Predictions of a model fitted to DFT for known or invented materials (not simulated directly):

ML-DD-RSH-CAM with spin-orbit coupling run on ordered CaTe0.5S0.5 (R3m, no. 160) finished: estimated band gap = 3.66 eV
ML-hybrid DFT (HSE06) run on C10H24N2O2 (P2_1, no. 4) finished: estimated band gap = 6.83 eV
ML-hybrid DFT (HSE06) run on LiBaAgSiTe4 (I-4, no. 82) finished: estimated band gap = 1.23 eV
ML-hybrid DFT (HSE06) run on Ra8La15RhO32 (R-3m, no. 166) finished: estimated band gap = 3.63 eV
ML-hybrid DFT (HSE06) run on MgMn2Sn6F18 (P-3m1, no. 164) finished: estimated band gap = 4.49 eV
ML-hybrid DFT (HSE06) run on Mg8Al8SbO8N7 (P1, no. 1) finished: estimated band gap = 2.77 eV
ML-hybrid DFT (HSE06) run on SbHO (P6_3/mmc, no. 194) finished: estimated band gap = 1.82 eV
ML-HSE06+D3 run on AsBrCl2 (Pnma, no. 62) finished: estimated band gap = 3.99 eV
ML-hybrid DFT (HSE06) run on BiS2Cl2 (C2, no. 5) finished: estimated band gap = 2.64 eV
ML-GW (G0W0 from r2SCAN) run on ScSiO3 (C2/c) finished: estimated band gap = 5.22 eV
ML-hybrid DFT (HSE06) run on NaTaN2 (C2/c, no. 15) finished: estimated band gap = 2.26 eV
ML-hybrid DFT (HSE06) run on KPbTa2O5F3 (P2_1/c, no. 14) finished: estimated band gap = 4.86 eV